Machine-learning estimates for possibly hypothetical materials (not calculations)

Q: What does ML-r²SCAN+SOC give for ZnAlON (Pmc21)?
A: The valence-band spin-splitting coefficient α is 0.0702 eV Å.

Task: estimate the ML-r²SCAN with HSE06 band edges result for the point defect As(Si) in SiAs (silicon arsenide) (F-43m) (at the defect's most favorable μ limit) (remark: further charges may be stable).
Answer: formation energy E_f of the defect with charge 0 for a Fermi level at the top of the valence band 1.06 eV